At the ML-r2SCAN+rVV10 level, RbPbScCl6 (space group P-31c) (remark: without LO-TO splitting) shows an ω_max(Γ) of 317 1/cm.
According to ML-r2SCAN+rVV10, ML GaTe in contact with 1T-TaSe2 has an unrelaxed work of adhesion of 0.26 J m⁻².
According to ML-r2SCAN, amorphous SiO2/HfO2 with an oxide layer of 75% Sn and 25% Sr (remark: a learned potential made the glass; this method failed a lab check; the HfO2 is largely crystalline) has a shift in threshold voltage of -0.348 V.
At the ML-r2SCAN+rVV10 level, amorphous B46H46Zn8 oxide (remark: a learned potential made the glass) shows a ΔE_form of -2.13 eV per atom.
According to ML-r2SCAN+U+rVV10, TiGeVO6 (space group Pna2_1) has an effective mass (holes) of 8.1 m₀.
At the ML-r2SCAN level, SrCa2As2 (space group P-3m1) (300 K) shows a lattice thermal conductivity κ_pure of isotopically pure material of 3.4 W m⁻¹ K⁻¹.
At the ML-r2SCAN level, TaVMo4 (space group Cmmm) shows a bulk modulus B_0 of 253 GPa.
At the ML-HSE06+SOC level, the AlSb/GaAsP (P fraction 0.5625) heterojunction grown on GaAs(110) (remark: this method failed a lab check) shows a valence band offset E_v(AlSb) − E_v(GaAs0.4375P0.5625) of 0.92 eV.
According to ML-r2SCAN, the (10-17) surface of PbGeO3 (space group R-3) has an ionization potential of 5.91 eV.
At the ML-r2SCAN level, the (213) face of Sc10Ga3Sb3 (space group Amm2) shows an E_surf of 1.26 J m⁻².
At the ML-r2SCAN with HSE06 band edges level, Cr_Sr in Sr7Ca14Al2SiO26 (space group P-1) (remark: further charges may be stable) shows a donor level (0/+) above E_v of 3.03 eV.
According to ML-r2SCAN, Pd6AuBi (space group P4/mmm) has a formation energy of -0.16 eV per atom.
At the ML-r2SCAN level, Ba8Ga8O19 (space group C2/m) shows a formation energy of -2.49 eV per atom.
According to ML-r2SCAN, CGaSiF6 (space group P2_1/c) has an estimated band gap of 5.52 eV.
At the ML-r2SCAN level, neutral V_Al in Ti2AlC (space group P6_3/mmc) (Al-rich limit) shows an energy of formation of 3.10 eV.
According to ML-r2SCAN, KAu2VS4 (space group Ama2) has a static relative permittivity of 10.6.
According to ML-r2SCAN+rVV10 with HSE06 band edges, a rhombohedral ZnGeO3(0001)/tetragonal LaOF(100) junction, lattice match 2 has a valence band offset E_v(ZnGeO3) − E_v(LaOF) of -0.68 eV.
At the ML-r2SCAN+rVV10 level, an Ir(111)/orthorhombic perovskite-structured NaTaO3(001) stack (remark: this method failed a lab check) shows an interfacial work of separation of 1.05 J m⁻².
According to ML-r2SCAN+D3, amorphous Si31Sb16Ge9S44 (remark: a learned potential made the glass) has an estimated E_gap (excl. tail states) of 1.72 eV.
According to ML-r2SCAN, neutral V_H in magnesium hydroxyfluoride (space group P-3m1) (H-rich limit) has an energy of formation of 3.23 eV.
According to ML-r2SCAN+rVV10, Cu(111) on Sr-ended SrZrO3(101) (orthorhombic perovskite structure) (remark: this method failed a lab check) has an interfacial work of separation of 1.00 J m⁻².
At the ML-r2SCAN level, neutral V_Co in Gd3Co4Ge4 (space group P4mm) (Co-rich limit) shows an energy of formation of 0.68 eV.
At the ML model of a learned potential level, a-Al2O3-SiO2-La2O3 (42.5 mol% SiO2 and 4.7 mol% La2O3, balance Al2O3) shows a density (d) of 2.98 g/cm^3.
According to ML-r2SCAN+rVV10 with HSE06 band edges, ML MoSSe (S side down) in contact with CoSi2(111) (remark: this method failed a lab check) has an E_c − E_F at the interface of 0.77 eV.